At the ML-r2SCAN and r2SCAN+rVV10 level, In₂₈Cs₂Te₇Se₂₂ in P6₃mc, no. 186 shows an ε(0) of 10.7.

According to ML-r2SCAN, Ir₂MoO₆ in P3̄1m, no. 162 has a B0 of 268 GPa.

At the ML-HSE06 with spin–orbit coupling level, Al0.0625Ga0.9375As/AlAs0.5625P0.4375 on GaAs(001) (remark: this method failed a lab check) shows a ΔEc (AlAs₀.₅₆₂₅P₀.₄₃₇₅ relative to Al₀.₀₆₂₅Ga₀.₉₃₇₅As) of -0.15 eV.

At the ML-HSE06 on a learned potential's paths level, K diffusion via vacancies in PtK₂F₄ in P4/mmm, no. 123 (ion charge: 1, path: the easiest) shows a diffusion energy barrier of 0.47 eV.

At the ML model of a dielectric-dependent hybrid with spin–orbit coupling level, AgNbO3/LaGa0.5Sc0.5O3 on SrZr0.5Ti0.5O3(001) (remark: this method failed a lab check) shows a ΔEv (AgNbO₃ relative to LaGa₀.₅Sc₀.₅O₃) of 0.89 eV.

According to an ML model of the study of adsorption in HSE06+D4 (starting from r2SCAN's structures), the Ga₂W₅Mn₅ (100) surface in Cm, no. 8 has a HSE06+D4 adsorption energy of sulfur of -2.80 eV.

At the ML-HSE06 level, ZrMn2Bi2O8 in I-4 shows an electronic contribution to the dielectric constant of 6.00.

At the ML-r2SCAN+rVV10 level, P4/mmm FePd(101) on P63/mmc GaSe(0001) (remark: this method failed a lab check) shows a work per unit area to separate the interface into two free surfaces of 0.75 J m⁻².